1. ZrTi3C4 (Cmmm), (201)-oriented surface: ML-r²SCAN adsorption energy of H by r2SCAN -0.73 eV